Estimates, from a fitted model

For each compound: ML-estimated isotropic shear modulus [GPa]; ML-estimated Debye temperature Θ_D [kelvin]; ML-estimated thermal conductivity λ [W m⁻¹ K⁻¹]; ML-estimated highest phonon frequency [meV]
Ti3NC2 | 200 930 45.3 82.5
Sr6Zn3Cr2As8 | 30 260 1.38 35.3
RuSi2 | 110 600 16.8 60.5
Rb2Ti3Sm2O10 | 63 440 1.65 104
Sr2LiReO6 | 48 370 2.31 105
Eu3Co3.5Al0.5 | 25 210 3.52 34.1
VNi | 80 450 36.9 32.8
Li7Se2Br3 | 19 290 1.67 42.7